Machine-learning estimates, not calculations

Task: estimate the ML-predicted HSE06 result for the complex formed by the oxygen self-interstitial and a barium substitutional on hafnium in baddeleyite-type HfO$_{2}$ (remark: shallow levels aren't counted).
Answer: (+1/0) defect level above the top of the valence band 0.84 eV